Surrogate-model predictions

CoAl(110) deposited on AlInP₂(112) [zincblende (110)] by estimated r2SCAN+rVV10 (remark: this method failed a lab check: work of separation) => work of separation 2.1 J/m²
Pm-3m YPt3(110) on P-3m1 ZrTe2(0001) by estimated r2SCAN+rVV10 => work of separation 1.6 J/m²
Ir₃Si(101) deposited on PbO(100) by estimated r2SCAN+rVV10 (remark: this method failed a lab check: work of separation) => work of separation 1.1 J/m²
TaB₂(0001) deposited on BiOCl(001) by estimated r2SCAN+rVV10 (remark: this method failed a lab check: work of separation) => work of separation 1.2 J/m²
Sc₃InN(110) deposited on CuInTe₂(001) by estimated r2SCAN+rVV10 (remark: this method failed a lab check: work of separation) => work of separation 2.2 J/m²
Pn-3m Cu2O(110) on Pnma Sr3SiO(100) by estimated r2SCAN+rVV10 => work of separation 2.5 J/m²
SnO₂(101) deposited on SnNb₂O₆(100) by estimated r2SCAN+rVV10 => work of separation 0.9 J/m²
hexagonal YSi₂(101̄1) deposited on monoclinic MoO₂(100) by estimated r2SCAN+rVV10 => work of separation 1.4 J/m²
CsAuCl₃(001) deposited on PbTe(100) by estimated r2SCAN+rVV10 => work of separation 0.2 J/m²
NbBO₄(100) deposited on YCuS₂(100) by estimated r2SCAN+rVV10 => work of separation 0.5 J/m²
PrCd(111) deposited on Ca₃SnO(110) by estimated r2SCAN+rVV10 (remark: this method failed a lab check: work of separation) => work of separation 1.4 J/m²
Sr₂TiO₄(001) deposited on NaLuS₂(101̄4) by estimated r2SCAN+rVV10 => work of separation 1.5 J/m²
TiTe₂(0001) deposited on Ca₃SiO(100) by estimated r2SCAN+rVV10 (remark: this method failed a lab check: work of separation) => work of separation 1.1 J/m²
NiSi₂(110) deposited on SrMg(100) by estimated r2SCAN+rVV10 => work of separation 1.9 J/m²
BaWO₄(101) deposited on SrMoO₄(001) by estimated r2SCAN+rVV10 => work of separation 0.5 J/m²
TiB₂(0001) deposited on Al₄C₃(0001) by estimated r2SCAN+rVV10 (remark: this method failed a lab check: work of separation) => work of separation 2.7 J/m²
LaGa₂(0001) deposited on Cu₃PSe₄(010) by estimated r2SCAN+rVV10 (remark: this method failed a lab check: work of separation) => work of separation 2.7 J/m²
Fd-3m SrPd2(111) on Fm-3m Pb(110) by estimated r2SCAN+rVV10 => work of separation 1.9 J/m²
Ti₂GaN(0001) deposited on Ti₂AlC(0001) by estimated r2SCAN+rVV10 => work of separation 4.9 J/m²
NiSb(0001) deposited on Ag₃AsS₄(010) by estimated r2SCAN+rVV10 (remark: this method failed a lab check: work of separation) => work of separation 2.2 J/m²
I4/mcm CuAl2(110) on Fm-3m PbS(110) by estimated r2SCAN+rVV10 (remark: this method failed a lab check: work of separation) => work of separation 1 J/m²
Fm-3m NbC(100) on Fd-3m Bi2Ru2O7(100) by estimated r2SCAN+rVV10 => work of separation 1.7 J/m²
Pd₇Se₄(100) deposited on monoclinic HfZrO₄(001) [ferroelectric hafnia (100)] by estimated r2SCAN+rVV10 (remark: this method failed a lab check: work of separation) => work of separation 1 J/m²
Ti₅Si₄(101) deposited on Cs₂P₃(001) by estimated r2SCAN+rVV10 (remark: this method failed a lab check: work of separation) => work of separation 0.4 J/m²
Sn(100) deposited on Sc₄C₃(110) by estimated r2SCAN+rVV10 (remark: this method failed a lab check: work of separation) => work of separation 1.9 J/m²
Ba(110)/AlF₃(011̄2) interface by estimated r2SCAN+rVV10 (remark: this method failed a lab check: a work of adhesion's change between two substrates) => work of separation 0.9 J/m²
Pt(001)/PtSi(011) interface by estimated r2SCAN+rVV10 (remark: this method has passed no lab check, and failed one on pairs that react) => work of separation 4 J/m²
I-4 ZnAl2Se4(100) on I41/amd TiO2(112) by estimated r2SCAN+rVV10 => work of separation 0.7 J/m²
AlNbO₄(001) deposited on ScTaO₄(111̄) by estimated r2SCAN+rVV10 => work of separation 1.3 J/m²
HfMo₂(111) deposited on Mg(0001) by estimated r2SCAN+rVV10 => work of separation 3.4 J/m²
I4/mmm VNi3(112) on Cmcm CsCuO(110) by estimated r2SCAN+rVV10 (remark: this method failed a lab check: work of separation) => work of separation 0.6 J/m²
AgLaOS(102) deposited on CaMg₂Bi₂(0001) by estimated r2SCAN+rVV10 => work of separation 1.1 J/m²